formula	space group	system	theory	remark	result
Fe2(MoO4)3	R-3	at 300 K	ML-r²SCAN+U	-	isotopically pure lattice thermal conductivity 1.2 W/(m K)
Ca2Ga7FeRh5	I41/a	-	ML-DFT (r2SCAN)	-	phonon-limited resistivity at 300 K 55 μΩ cm
TcSc deposited on a-SiO2	-	-	ML-DFT (r2SCAN)	a learned potential made the glass; this method failed a lab check	effective work function 3.4 eV
Zn	P6/mmm	dilute solid solution of antimony	ML-DFT (r2SCAN)	-	heat of solution from its element 0.9 eV